Surrogate-model predictions

According to estimated hybrid DFT (HSE06), F on O's site next to interstitial Na in alpha-Al2O3 [R-3c] has a pairing energy for F_{O}• + Na_{i}• → (F_{O}-Na_{i})•• (> 0 is attractive) of -0.39 eV.

According to surrogate hybrid DFT (HSE06), K on Hf's site next to interstitial Na in monoclinic HfO2 [P21/c] (remark: shallow levels aren't counted) has a (+1/0) CTL above the VBM of 0.85 eV.

According to ML-predicted hybrid DFT (HSE06), a Ge–Sc defect pair (Ge_{In}–Sc_{In}) in bixbyite In2O3 [Ia-3, no. 206] (remark: shallow levels aren't counted) has a (+2/+1) CTL below the CBM of 2.36 eV.

At the ML-hybrid DFT (HSE06) level, In on Zr's site next to W on Zr's site in monoclinic ZrO2 [P21/c] shows a pairing energy for neutral defects (> 0 is attractive) of 3.26 eV.

According to ML-predicted hybrid DFT (HSE06), interstitial N next to interstitial Na in 4H-SiC [P63mc] has a pairing energy for N_{i}′ + Na_{i}• → (N_{i}-Na_{i})× (> 0 is attractive) of 1.36 eV.

At the surrogate hybrid DFT (HSE06) level, Vac_{Si}-mediated As_{Si} diffusion in Si (charge state +1) shows a migration barrier of 1.36 eV.

According to ML-predicted hybrid DFT (HSE06), a C–Hf defect pair (C_{Ga}–Hf_{Ga}) in GaN has a pairing energy for C_{Ga}• + Hf_{Ga}• → (C_{Ga}-Hf_{Ga})•• (> 0 is attractive) of 0.04 eV.

According to estimated hybrid DFT (HSE06), Cu on Ga's site next to Fe on Ga's site in zinc-blende GaAs [F-43m] has a pairing energy for EF at the VBM (> 0 is attractive) of 0.19 eV.

According to surrogate hybrid DFT (HSE06), an I–Sr defect pair (I_{O}–Sr_{La}) in hexagonal La2O3 (remark: shallow levels aren't counted) has a (+2/0) CTL above the VBM of 1.1 eV.

At the ML-predicted hybrid DFT (HSE06) level, an Au–H defect pair (Au_{Si}–H_{i}) in zinc-blende SiGe (ordered alloy) shows a pairing energy for Au_{Si}′ + H_{i}• → (Au_{Si}-H_{i})× (> 0 is attractive) of 0.93 eV.

At the surrogate hybrid DFT (HSE06) level, O on N's site next to Sr on B's site in h-BN [P63/mmc] (remark: shallow levels aren't counted) shows a (-1/-2) CTL below the CBM of 0.12 eV.

At the surrogate hybrid DFT (HSE06) level, interstitial Ga next to interstitial Li in beta-Ga2O3 [C2/m] (remark: shallow levels aren't counted) shows a (+4/+2) CTL above the VBM of 3.21 eV.

At the ML-hybrid DFT (HSE06) level, Hf on Ga's site next to Sn on Ga's site in zinc-blende GaSb [F-43m] shows a pairing energy for Hf_{Ga}• + Sn_{Ga}• + 2 e⁻ → (Hf_{Ga}-Sn_{Ga})× (> 0 is attractive) of -0.18 eV.

According to ML-estimated hybrid DFT (HSE06), an Ag–Co defect pair (Ag_{Cd}–Co_{i}) in CdTe has a pairing energy for EF at midgap (> 0 is attractive) of 0.45 eV.

At the surrogate hybrid DFT (HSE06) level, an Ag–Sc defect pair (Ag_{Zr}–Sc_{Hf}) in HfZrO4 [Pc, no. 7] (ordered alloy) shows a pairing energy for EF at midgap (> 0 is attractive) of -0.31 eV.

According to ML-hybrid DFT (HSE06), a Cl–Sr defect pair (Cl_{O}–Sr_{Ge}) in rutile GeO2 has a pairing energy for neutral defects (> 0 is attractive) of 3.65 eV.